Machine-learning estimates, not calculations

At the ML-estimated DFT-HSE06 level, a vacancy–Ga defect pair (Vac_O–Ga_La) in hexagonal lanthanum oxide (space group P-3m1) (remark: shallow levels aren't counted) shows a transition level ε(0/-) measured from the VBM of 4.4 eV.

At the ML-predicted DFT-HSE06 level, a Ga–W defect pair (Ga_i–W_Ga) in gallium nitride (GaN) (remark: shallow levels aren't counted) shows a transition level ε(4+/3+) measured from the VBM of 0.65 eV.

At the surrogate DFT-HSE06 level, a H–Se defect pair (H_i–Se_N) in h-boron nitride (space group P63/mmc) (remark: shallow levels aren't counted) shows a transition level ε(2+/0) measured from the VBM of 1.52 eV.

At the surrogate DFT-HSE06 level, Ti on Cd's site next to Y on Cd's site in zinc-blende CdTe (space group F-43m) (remark: shallow levels aren't counted) shows a transition level ε(3+/+) measured from the VBM of 0.54 eV.